Estimates, from a fitted model

For each compound: ML-estimated cell parameter a [Å]; ML-estimated formation enthalpy [eV/atom]; ML-estimated isotropic shear modulus [GPa]
Lu0.3Er0.7VO4 (No. 141): 7.14 -3.16 54
Li3Cu (No. 225): 5.868 0.00 10.0
In3SbS (No. 221): 4.771 -0.29 16.0
TmAlRu2 (No. 225): 5.711 -0.55 72
Mn3Cu0.57Pd0.43N0.92 (No. 221): 3.900 -0.32 81
LuInNi4 (No. 216): 7.02 -0.42 57
Sr2MnCu1.5S0.01Se1.99O2 (No. 139): 4.021 -1.86 35.8
Y2Rh12As7 (No. 176): 7.90 -0.72 67
TiAl0.9Si0.1Co2 (No. 225): 6.117 -0.60 96
Y2Si (No. 194): 4.945 -0.71 43.6
LiSiPt3 (P-62m): 7.27 -0.72 60
Dy1.8Er0.2Ni1.94Au (P4/mbm): 7.57 -0.58 36.5
Cs6K3InP4 (P63/mmc): 9.11 -0.49 7.4
NdPtB (No. 189): 6.231 -0.83 39.8
MgScFeO4 (No. 166): 5.585 -2.89 70
Ca26Ge9Ru8 (No. 127): 8.19 -0.47 26.0